A fitted model's guesses for known or invented materials:

[ML-r2SCAN] Ge2Ta3O10 (space group P2_1/c, #14), point defect v_O^0, O-rich limit: formation energy E_f = 4.49 eV
[ML-r2SCAN] SrCa2B12O21 (space group Pm, #6): electron effective mass = 0.67 m₀